SrSc2Se4 (P2/m) was studied in ML-DFT-HSE06, where its predicted band gap Eg equals 1.7 eV. BaCdCoF6 (P-31c) was studied in ML-DFT-HSE06, where its predicted band gap Eg equals 4.4 eV. triclinic In₃SiAs₃O₁₁ (P1̄, No. 2) was studied in ML-DFT-HSE06, where its predicted band gap Eg equals 3.7 eV. Within ML-DFT-HSE06, Ba8KPtIr4O24 (R-3m) is found to have a predicted band gap Eg of 0.2 eV.